Sc2TeP in Cmcm; ML-r2SCAN; compression modulus: 79 GPa